Approximate values from a learned model for materials that may not exist:

We ran ML-DFT (r2SCAN) on the (10-1) surface of KCN4HO5 in Cc and found that its surface energy γ is 0.15 J/m2.
When a (-311)-oriented surface of triclinic Ag2CdSiS3Se in P1, triclinic is calculated with ML-DFT (r2SCAN), the surface energy γ is 0.34 J/m2.
When a (110)-oriented surface of tetragonal W2IrAl2 in I4/mmm, tetragonal is calculated with ML-DFT (r2SCAN), the surface energy γ is 2.42 J/m2.
When a (100)-oriented surface of monoclinic V3Si in Cm, monoclinic is calculated with ML-DFT (r2SCAN), the surface energy γ is 2.61 J/m2.
When a (111)-oriented surface of tetragonal ScBNi2 in P4/mmm, tetragonal is calculated with ML-DFT (r2SCAN), the surface energy γ is 1.72 J/m2.
We ran ML-DFT (r2SCAN) on a (010)-oriented surface of orthorhombic Sc3Ir in Pnma, orthorhombic and found that its surface energy γ is 1.36 J/m2.
When a (101)-oriented surface of tetragonal Ca3BeZn3Ni2 in I4/mmm, tetragonal is calculated with ML-DFT (PBEsol), the surface energy γ is 0.90 J/m2.
When a (0001)-oriented surface of hexagonal Er2LuC2 in P6_3/mmc, hexagonal is calculated with ML-DFT (r2SCAN), the surface energy γ is 0.92 J/m2.